A fitted model's guesses for materials that may not exist.

Q: What does ML-DFT (r2SCAN) give for tetragonal V₂Ca₃O₈ (space group I4₁22)?
A: The hole mass is 4.4 m₀.

Q: What does ML-r2SCAN+rVV10 give for a (111̄)-oriented surface of triclinic GaLu₄Ac₂K₃Te₁₂ (space group P1)?
A: The surface energy is 0.46 J/m2.

Q: What does ML-DFT (r2SCAN) give for a neutral vacant Au site (Va_Au) in hexagonal Os₃MnAu₂ (space group P6₃/mmc) (Au-rich)?
A: The defect formation enthalpy ΔH_f is 0.97 eV.

Task: estimate the ML-DFT (r2SCAN) result for a-Se₀.₆₆Te₀.₁₇Ge₀.₁₇ (remark: a learned potential made the glass).
Answer: static dielectric constant ε_0 11.0

Task: estimate the ML-r2SCAN with HSE06 band edges result for Hf incorporated on the Ta sublattice (Hf_Ta) in monoclinic TaYO₄ (space group C2/c) (remark: further charges may be stable).
Answer: (0/-) level relative to the valence band maximum 0.94 eV

Q: What does ML-r2SCAN+rVV10 give for Ba6Zn6Rh5 (space group P21)?
A: The enthalpy of formation is -0.32 eV/atom.

Task: estimate the ML-r2SCAN+rVV10 result for monoclinic C₁₃H₁₃Se₃O (space group P2₁).
Answer: hole mass 6.2 m₀

Q: What does ML-r2SCAN+rVV10 give for Fm-3m Au(100) on R-3c AlF3(01-12) (remark: this method failed a lab check)?
A: The work of interfacial separation is 0.29 J/m2.

Q: What does ML-DFT (r2SCAN) give for cubic La₁₀Cu₄Ge₁₅Pd₆ (space group P2₁3)?
A: The bulk modulus B_0 is 90 GPa.

Q: What does ML-HSE06 + SOC give for the interface of MgS with Al₀.₂₅In₀.₇₅P on GaAs(001) (remark: this method failed a lab check)?
A: The valence band offset ΔE_v (positive if lower in In₀.₇₅Al₀.₂₅P) is -2.08 eV.

Task: estimate the ML-DFT (r2SCAN) result for a (001)-oriented surface of tetragonal Ir₉FeTi₂ (space group P4/mmm).
Answer: vacuum work function 4.71 eV

Task: estimate the ML-DFT (r2SCAN) result for the (210) surface of Ru3Zn (space group Pm-3n).
Answer: surface energy 2.23 J/m2